Estimates for ideal, clean interfaces

Formula & Method & Remark & Result \\
\hline
BaS(100) (Fm$\bar{3}$m) on top of BaHI(001) (P4/nmm) & ML-predicted r2SCAN+rVV10 & - & work of separation (WoS) 0.33 J m-2 \\
I4/m Ti5Te4(100) on P42/nmc ZrO2(100) & ML-predicted r2SCAN+rVV10 & this method failed a lab check: work of separation & work of separation (WoS) 0.78 J m-2 \\
Cd(0001) deposited on CrB-structured TaB(111) & ML-predicted r2SCAN+rVV10 & this method has passed no lab check, and failed one on pairs that react & interfacial cleavage energy 2.08 J m-2 \\
Fm-3m LaS(100) on Fm-3m KBr(100) & ML-predicted r2SCAN+rVV10 & this method failed a lab check: work of separation & work of separation (WoS) 0.31 J m-2 \\
Ta$_{2}$AlC(0001) (P6$_{3}$/mmc) on top of Co$_{2}$Si(001) (Pnma) & ML-predicted r2SCAN+rVV10 & - & work of separation (WoS) 5.02 J m-2 \\
LaOS(110) (Cmce) on top of InSe(0001) (P6$_{3}$/mmc) & ML-predicted r2SCAN+rVV10 & - & work of separation (WoS) 0.38 J m-2 \\
P4/mmm TaRu(111) on Fd-3m SrPd2(110) & ML-predicted r2SCAN+rVV10 & - & work of separation (WoS) 3.61 J m-2 \\
Fd-3m ZnRh2O4(110) on F-43m ZnTe(110) & ML-predicted r2SCAN+rVV10 & - & work of separation (WoS) 1.58 J m-2 \\